Estimates, from a fitted model

InP2Pd2 (P4/mbm) — ML-estimated modulus of compression: 160 GPa

GeH₄O₁₀S₂ — ML-estimated modulus of compression: 40.2 GPa

Al₀.₀₉Fe₀.₉₁O₂H — ML-estimated modulus of compression: 130 GPa

NdMnAsO₀.₉₃F₀.₀₇ — ML-estimated modulus of compression: 68 GPa

Fe₄In₁₃ — ML-estimated modulus of compression: 73 GPa

AsY₆ — ML-estimated modulus of compression: 39.5 GPa

Zr₀.₈₅Hf₀.₁₅O₂ (P2₁/c) — ML-estimated modulus of compression: 203 GPa

Ir₃K₄O₉ — ML-estimated modulus of compression: 91 GPa